Estimates for ideal, clean interfaces

{"compound": "MoP(0001) [P-6m2] on CdSe(0001)A [P6_3mc]", "method": "ML-predicted r2SCAN+rVV10", "remark": "this method failed a lab check: work of separation", "work of separation W_sep [J/m^2]": 2.9}
{"compound": "I4/mmm In(101) on I4/mcm Co2B(110)", "method": "ML-predicted r2SCAN+rVV10", "work of separation W_sep [J/m^2]": 3.07}
{"compound": "LiGa(111) [Fd-3m] on HoTl(100) [Pm-3m]", "method": "ML-predicted r2SCAN+rVV10", "work of separation W_sep [J/m^2]": 1.76}
{"compound": "TeO2(100) [P4_12_12] on BaSnF6(01-12) [R-3]", "method": "ML-predicted r2SCAN+rVV10", "work of separation W_sep [J/m^2]": 0.43}
{"compound": "Be(0001) [P6_3/mmc] on Ti5Al2C3(0001) [R-3m]", "method": "ML-predicted r2SCAN+rVV10", "work of separation W_sep [J/m^2]": 4.35}
{"compound": "Fm-3m Co2MnSi(111) on Pm-3n Mo3Ga(111)", "method": "ML-predicted r2SCAN+rVV10", "work of separation W_sep [J/m^2]": 5.42}
{"compound": "Fe3C(110) [Pnma] on Ta4AlC3(0001) [P6_3/mmc]", "method": "ML-predicted r2SCAN+rVV10", "work of separation W_sep [J/m^2]": 4.6}
{"compound": "Pm-3m TiRu(111) on P6/mmm CoSn(10-10)", "method": "ML-predicted r2SCAN+rVV10", "work of separation W_sep [J/m^2]": 3.45}
{"compound": "GeSe(100) [Pnma] on SrH2(100) [Pnma]", "method": "ML-predicted r2SCAN+rVV10", "work of separation W_sep [J/m^2]": 0.64}
{"compound": "Y2Ti2O7(100) [Fd-3m] on SiO2(01-11) [P3_221]", "method": "ML-predicted r2SCAN+rVV10", "work of separation W_sep [J/m^2]": 2.08}
{"compound": "YTaO4(010) [P2/c] on AgAuF4(112) [I4/mcm]", "method": "ML-predicted r2SCAN+rVV10", "work of separation W_sep [J/m^2]": 0.84}
{"compound": "NiB(111) [Cmcm] on CoGa(110) [Pm-3m]", "method": "ML-predicted r2SCAN+rVV10", "work of separation W_sep [J/m^2]": 3.38}